Rough figures, taken from calculations and perturbed at random.

The table lists the approximate r²SCAN Gibbs energy of GB segregation for nickel containing dissolved silicon at 750 kelvin as -0.6 eV.
If approximate r²SCAN is used for aluminum containing dissolved iridium at 850 kelvin, the resulting Gibbs energy of GB segregation is about -0.83 eV.
Our approximate r²SCAN estimate of the Gibbs energy of GB segregation for O in Ru at 400 K is -1.16 eV.
For the Gibbs energy of GB segregation for gold containing dissolved cadmium at 850 kelvin, the approximate r²SCAN value is about -0.46 eV.
If you need the Gibbs energy of GB segregation for tantalum containing dissolved lead at 700 kelvin, approximate r²SCAN gives about -0.5 eV.
Q: What is the approximate r²SCAN Gibbs energy of GB segregation for nickel containing dissolved beryllium at 500 kelvin? A: about -0.52 eV.
For titanium containing dissolved oxygen at 700 kelvin, the Gibbs energy of GB segregation expected from approximate r²SCAN is about -0.2 eV.
The Gibbs energy of GB segregation for aluminum containing dissolved rhodium at 900 kelvin, according to approximate r²SCAN, is about -0.57 eV.
